AlCd4GaCu2Se8 (Cm)
functional: ML-DD-RSH-CAM with spin-orbit coupling
predicted bandgap: 1.59 eV